Within ML-r2SCAN+D3, a-Ge₄₉Sb₅Te₄₆ (remark: a learned potential made the glass) is found to have an energy of formation per atom of 0.06 eV/atom.
a-As₂₀Se₁₅Si₁₈Te₄₇ was studied in ML-r2SCAN+D3 (remark: a learned potential made the glass), where its energy of formation per atom equals 0.00 eV/atom.
a-As₂₃S₆₄Si₁₃ was studied in ML-r2SCAN+D3 (remark: a learned potential made the glass), where its energy of formation per atom equals -0.29 eV/atom.
amorphous Sc49Si36Sr15 oxynitride with 37% N was studied in ML-r²SCAN (remark: a learned potential made the glass), where its energy of formation per atom equals -2.61 eV/atom.
a-Y₀.₄₇Ga₀.₂₉Sr₀.₂₄O₁.₃₈ was studied in ML-r²SCAN (remark: a learned potential made the glass), where its energy of formation per atom equals -3.09 eV/atom.
amorphous Cu94Ti6 oxide was studied in ML-r²SCAN (remark: a learned potential made the glass), where its energy of formation per atom equals -1.61 eV/atom.
a-Ge₃₁S₂₂Sb₄₇ was studied in ML-r2SCAN+D3 (remark: a learned potential made the glass), where its energy of formation per atom equals -0.02 eV/atom.
Within ML-r2SCAN+D3, amorphous Si39S33Se28 (remark: a learned potential made the glass) is found to have an energy of formation per atom of -0.45 eV/atom.